Within ML-r2SCAN, La2Rh3AgSn4 in P-4m2, no. 115 is found to have a wavelength (dip in reflectance) of 486 nm. SrPd2Rh8 in C2/m was studied in ML-r2SCAN, where its wavelength (dip in reflectance) equals 427 nm. Within ML-r2SCAN, HfRuIrGe in Pmmm, no. 47 is found to have a wavelength (dip in reflectance) of 631 nm. BaAlSi in I41md, no. 109 was studied in ML-r2SCAN, where its wavelength (dip in reflectance) equals 613 nm. Within ML-r2SCAN, W7B20 in C2/m is found to have a wavelength (dip in reflectance) of 514 nm. Os2W in I4/mcm, no. 140 was studied in ML-r2SCAN, where its wavelength (dip in reflectance) equals 577 nm. Within ML-r2SCAN, Mn2CuGa in I-4m2, no. 119 is found to have a wavelength (dip in reflectance) of 498 nm. Within ML-r2SCAN, MgScZn in I4/mmm, no. 139 is found to have a wavelength (dip in reflectance) of 464 nm.